Approximate values: calculated results with some random noise added.

If you need the binding energy of the complex for neutral pair from neutral constituents (positive = bound) for the Se–Te complex (Se(As)–Te(As)) in gallium arsenide, approximate DFT-HSE06 gives -0.86 eV.
Density functional theory with approximate DFT-HSE06 puts the binding energy of the complex for neutral pair from neutral constituents (positive = bound) for As on Si's site next to As on Si's site in zinc-blende SiGe (F-43m, an ordered alloy) (remark: As_Si–As_Si can rearrange into a lower defect) at 0.21 eV.
The approximate DFT-HSE06 value of the binding energy of the complex for neutral pair from neutral constituents (positive = bound) for the B–vacancy complex (B(Be)–V(Be)) in wurtzite beryllium oxide (P63mc, no. 186) is 7.7 eV.
The entry for the Be–Ga complex (Be(Ga)–Ga(i)) in monoclinic gallium oxide (remark: Be_Ga–Ga_i(+2) has rearranged away from the named sites) records the approximate DFT-HSE06 binding energy of the complex for neutral pair from neutral constituents (positive = bound) as about 5.02 eV.
Approximate DFT-HSE06 predicts the binding energy of the complex for neutral pair from neutral constituents (positive = bound) for Hf on Ga's site next to interstitial O in beta-Ga2O3 (C2/m) to be about 2.2 eV.
The entry for the B–Ga complex (B(Si)–Ga(Si)) in zinc-blende Si0.5Ge0.5 (ordered alloy structure) (remark: B_Si–Ga_Si(-2) can rearrange into a lower defect; B_Si(-1) can rearrange into a lower defect) records the approximate DFT-HSE06 binding energy of the complex for neutral pair from neutral constituents (positive = bound) as 0.01 eV.
Checked the approximate DFT-HSE06 binding energy of the complex for neutral pair from neutral constituents (positive = bound) for the Ga–W complex (Ga(Hf)–W(Hf)) in ordered Hf0.5Zr0.5O2 (Pc, no. 7, ordered alloy structure) (remark: a level of Ga_Hf–W_Hf may be missing) and got 3.26 eV.
For reference, the approximate DFT-HSE06 binding energy of the complex for neutral pair from neutral constituents (positive = bound) for the Be–Si complex (Be(Al)–Si(Al)) in aluminum arsenide is about 2.8 eV.
At the approximate DFT-HSE06 level, the binding energy of the complex for neutral pair from neutral constituents (positive = bound) for the N–vacancy complex (N(O)–V(O)) in ordered Hf0.5Zr0.5O2 (Pc, no. 7, ordered alloy structure) (remark: a level of N_O–v_O may be missing) is about 2.19 eV.
For a system consisting of the Ca–Nb complex (Ca(Zr)–Nb(Zr)) in monoclinic zirconia (P21/c, no. 14) (remark: the host may rearrange around Ca_Zr(0)), the approximate DFT-HSE06 binding energy of the complex for neutral pair from neutral constituents (positive = bound) is about 2.5 eV.
For the Si–H complex (Si(Al)–H(i)) in rhombohedral perovskite lanthanum aluminate, we find the approximate DFT-HSE06 binding energy of the complex for neutral pair from neutral constituents (positive = bound) to be about 2.41 eV.
The binding energy of the complex for neutral pair from neutral constituents (positive = bound) obtained with approximate DFT-HSE06 for the Mg–N complex (Mg(Hf)–N(O)) in monoclinic hafnium oxide is 2.52 eV.
Note that the approximate DFT-HSE06 binding energy of the complex for neutral pair from neutral constituents (positive = bound) for the As–C complex (As(Ga)–C(As)) in gallium arsenide is about 1.2 eV.
Using approximate DFT-HSE06, we find that the binding energy of the complex for neutral pair from neutral constituents (positive = bound) for the La–Sr complex (La(Zr)–Sr(Zr)) in monoclinic zirconia (P21/c, no. 14) (remark: the host may rearrange around La_Zr–Sr_Zr(0); the host may rearrange around Sr_Zr(0)) is about 0.8 eV.
This section concerns the Ga–Sn complex (Ga(Si)–Sn(Si)) in silicon, whose binding energy of the complex for neutral pair from neutral constituents (positive = bound) in approximate DFT-HSE06 is about 0.15 eV.
